Surrogate-model predictions

formula & symmetry & system & theory & remark & result \\
\hline
α-quartz SiO2 & P3221 & Al on Si's site next to a vacancy of Si & estimated HSE06 & - & binding energy of the -1 complex 0.98 eV \\
BN & F-43m & -1 state of Au(i), zinc-blende & ML-predicted HSE06 & - & hopping barrier for long-range diffusion 2.14 eV \\
wurtzite GaN & - & Ti_Ga-Be_i pair & ML-HSE06 & - & binding energy associated with Ti_Ga(0) + Be_i(+2) → Ti_Ga–Be_i(+2) 0.36 eV \\
α-Al2O3 & - & Fe on the Al site next to a H_i interstitial & estimated HSE06 & - & binding energy with pair and constituents neutral 3.04 eV \\
diamond-cubic Ge & - & Ga-on-Ge substitution and the Te-on-Ge substitution on neighbouring sites & estimated HSE06 & - & binding energy of the complex formed via Ga_Ge(-1) + Te_Ge(+2) → Ga_Ge–Te_Ge(+1) 0.83 eV \\
bixbyite In2O3 & - & Zr-on-In substitution and the Sc_In substitutional defect side by side & ML-estimated HSE06 & shallow levels aren't counted & ε(+2/+1) measured down from the conduction band edge 2.5 eV \\
wurtzite ZnO & P63mc & substitutional As on the Zn site with C substituting for Zn as its nearest neighbour & estimated HSE06 & shallow levels aren't counted & transition level above valence band (+3/+2) 1.8 eV \\
monoclinic HfO2 & P21/c & Nb atom occupying a Hf site beside Li in place of one Hf atom & ML-estimated HSE06 & - & charge-neutral pair binding energy 3.09 eV \\
3C-SiC & - & nearest-neighbor pair of a Zn atom occupying a Si site and Ag on the Si site & estimated HSE06 & - & binding energy (positive if they attract) (Fermi level at the valence band's top) 0.38 eV \\
Hf0.5Zr0.5O2 in hafnia's polar orthorhombic form, with Hf and Zr in alternate (001) planes & - & Ag on Zr's site next to Mg on Zr's site & ML-estimated HSE06 & - & charge-conserving binding energy for Ag_Zr(0) + Mg_Zr(+1) → Ag_Zr–Mg_Zr(+1) 1.1 eV \\
zinc-blende GaP & - & Si_Ga-Ti_Ga complex & ML-estimated HSE06 & - & fixed-charge binding energy (q = +2) -0.31 eV \\
diamond & - & nearest-neighbor pair of a N atom occupying a C site and a Cl_C substitution & ML-estimated HSE06 & shallow levels aren't counted & ε(+2/+1) measured down from the conduction band edge 3.42 eV \\
beta-Si3N4 & - & hafnium atom occupying a silicon site paired with zinc on the silicon site & ML-predicted HSE06 & shallow levels aren't counted & ε(-1/-2) above the valence band maximum 1.55 eV \\
TiO2 & - & interstitially diffusing Mo in charge state +2, anatase & ML-r2SCAN & - & activation energy for migration 1.49 eV \\
crystalline InGaZnO4, with Ga and Zn ordered in rows & - & complex of substitutional Hf on the In sublattice and a P_Ga substitution & ML-estimated HSE06 & - & association energy for Hf_In(+1) + P_Ga(+2) → Hf_In–P_Ga(+3) -0.35 eV \\
CaF2 & Fm-3m & phosphorus atom occupying a calcium site paired with rhenium replacing a calcium atom & ML-HSE06 & shallow levels aren't counted & thermodynamic -2/-3 level above the valence band 8.04 eV \\
CdTe & F-43m & migration of interstitial Pd, zinc-blende, charge 0 & ML-r2SCAN & - & migration barrier 0.5 eV \\
TaC & - & Hf_Ta bound to a nearest-neighbour Ta vacancy, rock-salt & surrogate r2SCAN & - & migration barrier 5.08 eV \\
GeO2 & P3121 & C_O-V_O pair in the 0 charge state, α-quartz & ML-HSE06 & - & diffusion barrier 3.14 eV \\
β-Ga2O3 & - & nearest-neighbor pair of a La_Ga substitution and Ge at a Ga site & estimated HSE06 & shallow levels aren't counted & +2/+1 ionization level above the VBM 0.32 eV \\
zinc-blende GaAs & F-43m & Te_As substitutional defect and interstitial Fe on neighbouring sites & ML-predicted HSE06 & - & charge-conserving binding energy for Te_As(+1) + Fe_i(+1) → Te_As–Fe_i(+2) -0.35 eV \\
diamond cubic Si & Fd-3m & Mg_Si substitution next to P in place of one Si atom & ML-HSE06 & - & complex binding energy with E_F at the valence band's top 0.88 eV \\
BeO & P63mc & -2 state of Zr_Be with a neighbouring V_Be, wurtzite & surrogate HSE06 & - & rate-limiting migration barrier 2.37 eV \\
MgO & Fm-3m & Te(O) diffusing via V(O) with charge +2, rock-salt & ML-r2SCAN & - & migration barrier 3.84 eV \\